Neural-network predictions for real and hypothetical materials:

When 1L GaS in contact with Ir(110) is calculated with ML-r²SCAN+rVV10 with HSE06 band edges (remark: this method failed a lab check), the φ_Bn is 0.93 eV.
When amorphous Co83Hf8Nb3C6 is calculated with ML-DFT (r2SCAN) (remark: a learned potential made the glass), the mass density ρ_m is 9.60 g/cc.